Rough figures, taken from calculations and perturbed at random.

In the approximate HSE description of the complex formed by Al on the Sn site and Zn on the Sn site (Al(Sn)–Zn(Sn)) in cassiterite (tin(IV) oxide) (remark: the host may rearrange around Al_Sn–Zn_Sn(0)), the binding energy Eb (neutral pair from neutral constituents, isolated defects minus complex) is about 1.0 eV.
Using approximate HSE, we find that the binding energy Eb (neutral pair from neutral constituents, isolated defects minus complex) for the complex formed by a C substitutional and the Cu interstitial (C(Si)–Cu(i)) in Si (elemental silicon) (remark: C_Si–Cu_i(0) is lower with its parts further apart) is about -0.1 eV.
Here the binding energy Eb (neutral pair from neutral constituents, isolated defects minus complex) for the complex formed by Ga on the Zr site and the F interstitial (Ga(Zr)–F(i)) in monoclinic zirconium(IV) oxide (remark: the host may rearrange around F_i(0); F_i can rearrange into a lower defect) is given by approximate HSE as about 1.9 eV.
The entry for the complex formed by Ca on the La site and Mg on the Al site (Ca(La)–Mg(Al)) in rhombohedral perovskite lanthanum aluminium oxide records the approximate HSE binding energy Eb (neutral pair from neutral constituents, isolated defects minus complex) as about 1.2 eV.
System: the complex formed by Cd on the Ga site and Zn on the Ga site (Cd(Ga)–Zn(Ga)) in GaP (gallium monophosphide); functional: approximate HSE; binding energy Eb (neutral pair from neutral constituents, isolated defects minus complex): 0.35 eV.
Note on the complex formed by Ge on the La site and the H interstitial (Ge(La)–H(i)) in hexagonal lanthanum sesquioxide (remark: the host may rearrange around Ge_La–H_i(0)): binding energy Eb (neutral pair from neutral constituents, isolated defects minus complex) with approximate HSE is 3.36 eV.
The short answer is that the approximate HSE binding energy Eb (neutral pair from neutral constituents, isolated defects minus complex) for the complex formed by C on the O site and P on the Si site (C(O)–P(Si)) in quartz (silicon(IV) oxide) (P3221, #154) is 3.37 eV.
In approximate HSE, the binding energy Eb (neutral pair from neutral constituents, isolated defects minus complex) associated with the complex formed by C on the N site and Mg on the B site (C(N)–Mg(B)) in h-boron nitride is 1.11 eV.
This section concerns the complex formed by a B substitutional and a Ga substitutional (B(Ge)–Ga(Ge)) in Ge (germanium), whose binding energy Eb (neutral pair from neutral constituents, isolated defects minus complex) in approximate HSE is -0.32 eV.
The approximate HSE prediction for the binding energy Eb (neutral pair from neutral constituents, isolated defects minus complex) of the complex formed by F on the O site and the H interstitial (F(O)–H(i)) in tetragonal HfSiO4 (hafnium(IV) silicate) (I41/amd, #141) is about 4.37 eV.
We report the approximate HSE binding energy Eb (neutral pair from neutral constituents, isolated defects minus complex) for the complex formed by a Bi substitutional and a Pt substitutional (Bi(Si)–Pt(Si)) in Si (elemental silicon) as 0.74 eV.
The short answer is that the approximate HSE binding energy Eb (neutral pair from neutral constituents, isolated defects minus complex) for the complex formed by Cl on the Te site and Cl on the Te site (Cl(Te)–Cl(Te)) in CdTe (cadmium(II) telluride) (remark: the host may rearrange around Cl_Te–Cl_Te(0)) is about 0.02 eV.
Question: For the complex formed by W on the Mo site and a Mo vacancy defect (W(Mo)–Vac(Mo)) in molybdenite (moly disulfide) (P63/mmc, #194), what is the binding energy Eb (neutral pair from neutral constituents, isolated defects minus complex) in approximate HSE? Answer: about 0.09 eV.
